A fitted model's guesses for possibly hypothetical materials

At the ML-r²SCAN+rVV10 level, PbSe(110)/ScNiBi(110) (remark: this method failed a lab check) shows a work of separation of 1.67 J/m².
According to ML-r²SCAN+rVV10, PrPt2(110)/Ru(0001) (remark: this method failed a lab check) has a work of separation of 3.66 J/m².
At the ML-r²SCAN+rVV10 level, TiB(210)/TiN(100) (remark: this method failed a lab check) shows a work of separation of 2.80 J/m².
According to ML-r²SCAN+rVV10, RuAl(100)/CaO(100), lattice match 2 (remark: this method failed a lab check) has a work of separation of 1.52 J/m².